# Estimates from a network trained on simulations for real and hypothetical materials (not simulated directly)

Task: estimate the ML-DFT-r2SCAN result for tetragonal La7Ag3Pd4Rh4Au in P-42m, No. 111.
Answer: elastic constant (C11) 119 GPa

Task: estimate the ML-DFT-r2SCAN result for cubic Y6Ga2Cu8Pt9 in P2_13, No. 198.
Answer: reflectance (550 nm) 53.7 %

Q: What does ML-r²SCAN+rVV10 give for CsIn2Cl3 in I4/mmm?
A: The hole mass (in the ab plane) is 0.38 m_e.

Q: What does ML-r²SCAN+rVV10 give for Ca4PaSe5 in I4/mmm?
A: The mean sound speed is 3.05 km/s.

Task: estimate the ML-r²SCAN + SOC result for orthorhombic Mn2Ti2SnO7 in Cmcm, No. 63.
Answer: conduction spin splitting coefficient α 0.0000 eV Å

Task: estimate the ML-r²SCAN+rVV10 result for tetragonal Mg2HgMnSe4 in I-42m, No. 121.
Answer: distance to the next valence band 0.000 eV

Q: What does ML-DFT-r2SCAN give for tetragonal SrCo2Ga2Ni in P4/mmm, No. 123?
A: The interband ε2 (1.25 eV) is 27.3.

Q: What does ML-DFT-r2SCAN give for the (010) surface of La3GaO6 in Cmc21 (from the bulk band edges)?
A: The electron affinity is 1.43 eV.